Surrogate-model predictions

ML-estimated HSE06 run on bixbyite In2O3, Ag_In-O_i pair (remark: shallow levels aren't counted) finished: ε(-1/-2) referenced to the valence band edge = 2.11 eV
ML-estimated HSE06 run on zinc-blende InP, Sn in place of one In atom paired with a Cl_i interstitial finished: fixed-charge binding energy (q = 0) = 0.48 eV
estimated HSE06 run on 4H-SiC, complex of an extra Ni atom between lattice sites and F substituting for C at nearest-neighbour separation (remark: shallow levels aren't counted) finished: +2/+1 thermodynamic level (from VBM) = 1.05 eV
ML-estimated r2SCAN run on Ru [P63/mmc], P migration by the vacancy mechanism, hcp, on Ru's site, paired with a vacancy of Ru finished: diffusion barrier = 1.76 eV
ML-HSE06 run on monoclinic HfO2, Sn_Hf-Cr_i pair (remark: shallow levels aren't counted) finished: transition level above valence band (+2/+1) = 2.8 eV
ML-HSE06 run on CuAu-I ordered InGaAs2, nearest-neighbor pair of a vacancy on the In site and Cd substituting for In, an ordered alloy finished: pair binding energy (Cd_In(-1) + v_In(-1) → Cd_In–v_In(-2)) = -0.08 eV
surrogate HSE06 run on HfZrO4 [Pc], K on the Zr sublattice adjacent to one As atom in place of a host Zr atom, an ordered alloy finished: charge-conserving binding energy for As_Zr(+1) + K_Zr(0) → As_Zr–K_Zr(+1) = 1.04 eV
surrogate HSE06 run on diamond-cubic Ge [Fd-3m], P at a Ge site next to a Li atom at an interstitial site (remark: shallow levels aren't counted) finished: thermodynamic +2/0 level above the valence band = 0.55 eV
ML-estimated HSE06 run on fluorite CaF2, C_i-Li_i complex finished: defect-pair binding energy for C_i(-1) + Li_i(0) → C_i–Li_i(-1) = 0.8 eV
ML-predicted HSE06 run on anatase TiO2, 1NN complex of one Ca atom in place of a host Ti atom with a single Cl interstitial finished: energy lowering upon pairing, Ca_Ti(+1) + Cl_i(+1) → Ca_Ti–Cl_i(+2) = 0.58 eV
ML-estimated r2SCAN run on AlN [P63mc], Bi in interstitial configuration with charge -1, wurtzite finished: energy barrier for diffusion (excluding formation) = 1.64 eV
ML-estimated HSE06 run on wurtzite ZnO [P63mc], nitrogen atom at an interstitial site beside copper on the zinc site finished: binding energy (positive if they attract) (Cu_Zn(0) + N_i(+1) → Cu_Zn–N_i(+1)) = 0.63 eV
ML-HSE06 run on beta-Si3N4, nearest-neighbour configuration of a single Li atom replacing Si and Zn occupying one Si site (remark: shallow levels aren't counted) finished: thermodynamic -2/-3 level above the valence band = 2.31 eV
surrogate HSE06 run on low quartz (SiO2), C on the O site paired with an extra, interstitial Li atom finished: fixed-charge binding energy for C_O(+1) + Li_i(+1) → C_O–Li_i(+2) = -0.46 eV
ML-predicted HSE06 run on zinc-blende ZnS [F-43m], Mg_Zn substitutional defect as a nearest neighbour of interstitial Mn finished: energy gain upon Mg_Zn(0) + Mn_i(0) → Mg_Zn–Mn_i(0) = 0.21 eV
ML-predicted r2SCAN run on rock-salt MgO, Ba on interstitial sites with charge +2 finished: migration enthalpy = 2.38 eV
surrogate HSE06 run on GaSb-I, single Be atom replacing Ga adjacent to P at a site normally held by Ga (remark: shallow levels aren't counted) finished: ε(+1/-1) referenced to the valence band edge = 0.59 eV
ML-estimated HSE06 run on zinc-blende GaAs [F-43m], Cl on As's site next to Ta on Ga's site finished: reaction energy gain for Cl_As(+2) + Ta_Ga(0) → Cl_As–Ta_Ga(+2) = 0.61 eV
ML-HSE06 run on rutile GeO2 [P42/mnm], C at an interstitial site in the first coordination shell of Si occupying one Ge site finished: binding energy with the Fermi level at the conduction band's bottom = 0.45 eV
ML-predicted HSE06 run on α-Al2O3, F_O substitutional defect in the first coordination shell of one Mo atom in place of a host Al atom finished: binding energy (attraction positive) for F_O(+1) + Mo_Al(-1) → F_O–Mo_Al(0) = 0.96 eV
ML-HSE06 run on zinc-blende SiGe [F-43m], F substituting for Ge and B occupying one Ge site on neighbouring sites, an ordered alloy (remark: shallow levels aren't counted) finished: transition level for +2/+1 relative to the VBM = 0.43 eV
surrogate HSE06 run on diamond cubic Si, Pd on Si's site next to Sn on Si's site finished: binding energy with pair and constituents neutral = 0.24 eV
ML-estimated HSE06 run on h-BN [P63/mmc], V_N-Cl_i complex finished: binding energy (positive if they attract) (v_N(-1) + Cl_i(-1) → v_N–Cl_i(-2)) = 1.84 eV
ML-HSE06 run on rutile SnO2 [P42/mnm], In on Sn's site next to Na on Sn's site finished: Fermi-level-dependent binding energy at mid-gap = 0.01 eV
surrogate HSE06 run on A-La2O3, C at a site normally held by La and a single Cl atom replacing O side by side finished: complex binding energy for total charge -4 = 2.35 eV
ML-estimated r2SCAN run on ZrO2 [P21/c], Cr in interstitial configuration in charge state +6, monoclinic finished: migration barrier = 2.06 eV
ML-HSE06 run on zircon-type HfSiO4, I_O-H_i pair finished: binding energy of the pair in charge state +2 = 0 eV
estimated HSE06 run on zinc-blende CdTe [F-43m], 1NN complex of an extra Cr atom between lattice sites with a single K interstitial (remark: shallow levels aren't counted) finished: +2/+1 level relative to the VBM = 0.61 eV
ML-predicted r2SCAN run on wurtzite GaN, -1 state of mobile interstitial H finished: hopping barrier for long-range diffusion = 1.7 eV
surrogate HSE06 run on 2H-MoS2 [P63/mmc], interstitial Li atom and one O atom in place of a host S atom on neighbouring sites finished: binding energy (Fermi level at the valence band's top) = 0.09 eV
estimated HSE06 run on InGaZnO4 [P2/m], one Al atom in place of a host Zn atom and S substituting for O on neighbouring sites, an ordered alloy (remark: shallow levels aren't counted) finished: transition level above valence band (+3/+1) = 0.67 eV
ML-HSE06 run on cubic diamond (C), Ge_C-V_C complex (remark: shallow levels aren't counted) finished: location of ε(+1/0) above the valence band edge = 0.3 eV